1. interface of β-Ga₂O₃ with β-(Al₀.₆₂₅Ga₀.₃₇₅)₂O₃ grown on β-Ga₂O₃(−201): an ML model of a dielectric-dependent hybrid+SOC (remark: this method failed a lab check) valence band offset ΔEv (positive if lower in β-Al₁.₂₅Ga₀.₇₅O₃) 0.27 eV
2. interface of β-(Al₀.₃₇₅Ga₀.₆₂₅)₂O₃ with β-AlGaO₃ grown on β-Al₀.₂₅Ga₁.₇₅O₃(001): an ML model of a dielectric-dependent hybrid+SOC (remark: this method failed a lab check) valence band offset ΔEv (positive if lower in β-AlGaO₃) 0.06 eV
3. interface of PbSn₀.₅Ti₀.₅O₃ with YSc₀.₅Al₀.₅O₃ grown on LaAl₀.₂₅Sc₀.₇₅O₃(001): an ML model of a dielectric-dependent hybrid+SOC (remark: this method failed a lab check) valence band offset ΔEv (positive if lower in YSc₀.₅Al₀.₅O₃) 0.86 eV
4. interface of BaTiO₃ with LaScO₃ grown on GdScO₃(001): an ML model of a dielectric-dependent hybrid+SOC (remark: this method failed a lab check) valence band offset ΔEv (positive if lower in LaScO₃) 0.25 eV
5. interface of Sr₀.₅Pb₀.₅ZrO₃ with Ba₀.₅Sr₀.₅Zr₀.₅Ge₀.₅O₃ grown on NaTa₀.₂₅Nb₀.₇₅O₃(001): an ML model of a dielectric-dependent hybrid+SOC (remark: this method failed a lab check) valence band offset ΔEv (positive if lower in Ba₀.₅Sr₀.₅Zr₀.₅Ge₀.₅O₃) 1.41 eV
6. K0.5Ag0.5Nb0.75Sb0.25O3/K0.5Ag0.5NbO3 on LaScO3(001): an ML model of a dielectric-dependent hybrid+SOC (remark: this method failed a lab check) valence band offset ΔEv (positive if lower in K₀.₅Ag₀.₅NbO₃) -0.23 eV
7. Ca0.5Pb0.5Zr0.5Ge0.5O3/CaSnO3 on KNbO3(001): an ML model of a dielectric-dependent hybrid+SOC (remark: this method failed a lab check) valence band offset ΔEv (positive if lower in CaSnO₃) 1.76 eV
8. interface of β-Al₁.₂₅In₀.₂₅Ga₀.₅O₃ with β-Al₁.₂₅In₀.₅Ga₀.₂₅O₃ grown on β-Al₀.₂₅Ga₁.₇₅O₃(010): an ML model of a dielectric-dependent hybrid+SOC (remark: this method failed a lab check) valence band offset ΔEv (positive if lower in β-Al₁.₂₅In₀.₅Ga₀.₂₅O₃) -0.01 eV
9. interface of β-Ga₂O₃ with β-(Al₀.₇₅Ga₀.₂₅)₂O₃ grown on β-Al₁.₅In₀.₅O₃(010): an ML model of a dielectric-dependent hybrid+SOC (remark: this method failed a lab check) valence band offset ΔEv (positive if lower in β-Al₁.₅Ga₀.₅O₃) 0.15 eV
10. interface of Sr₀.₅Pb₀.₅Ti₀.₂₅Ge₀.₇₅O₃ with Sr₀.₅Ca₀.₅SnO₃ grown on KTaO₃(001): an ML model of a dielectric-dependent hybrid+SOC (remark: this method failed a lab check) valence band offset ΔEv (positive if lower in Sr₀.₅Ca₀.₅SnO₃) 1.53 eV
11. interface of β-(Al₀.₃₇₅Ga₀.₆₂₅)₂O₃ with β-AlGaO₃ grown on β-Al₁.₂₅Ga₀.₇₅O₃(001): an ML model of a dielectric-dependent hybrid+SOC (remark: this method failed a lab check) valence band offset ΔEv (positive if lower in β-AlGaO₃) 0.05 eV
12. β-Al0.75Ga1.25O3/β-Al1.5Ga0.5O3 on β-Al0.75In0.5Ga0.75O3(010): an ML model of a dielectric-dependent hybrid+SOC (remark: this method failed a lab check) valence band offset ΔEv (positive if lower in β-Al₁.₅Ga₀.₅O₃) 0.18 eV